At the ML-r2SCAN level, LiCu2NbTe4 (space group P-42m) shows a G of 12.6 GPa. At the ML-r2SCAN level, CH7F5N6O2S (space group P-1, No. 2) shows an electron band mass of 8.7 m0. At the ML-r2SCAN with HSE06's shift level, amorphous As0.49Te0.09S0.42 (remark: a learned potential made the glass; this method failed a lab check) shows an estimated Tauc optical gap of 1.43 eV. According to ML-r2SCAN, GdAlBe2O5 (space group Cc, No. 9) (remark: without LO-TO splitting) has a maximum zone-center phonon frequency (no LO-TO splitting) of 949 cm⁻¹. According to ML-r2SCAN, HfO2 covered by Ni3Ag (remark: a learned potential made the glass) has a rigid work of separation of 1.10 J m-2. At the ML model of a dielectric-dependent hybrid with spin–orbit coupling level, β-AlIn0.5Ga0.5O3/β-Al0.75Ga1.25O3 on β-Al0.5Ga1.5O3(010) (remark: this method failed a lab check) shows a band offset VBM(β-AlIn0.5Ga0.5O3) − VBM(β-Al0.75Ga1.25O3) of -0.03 eV. At the ML-r2SCAN+rVV10 level, ML GaSe in contact with ZrSiTe shows an unrelaxed W_sep of 0.25 J m-2. According to ML-r2SCAN, H in Ni at 800 K has an intergranular segregation free energy of -0.27 eV. According to ML-r2SCAN, TlCuMnS3 (space group P21/m) has an estimated E_g of 0.00 eV. At the ML-r2SCAN+rVV10 level, Tl2BeCl4 (space group P21, No. 4) shows an effective mass of a hole (m*_h) of 2.07 m0. According to ML-r2SCAN, a dilute Si solute in Pt (space group Fm-3m) has an enthalpy of solution from the pure element of -1.40 eV. According to ML-r2SCAN+U, CdCr2(HfO4)2 (space group C2/c, No. 15) has an electron band mass of 3.5 m0.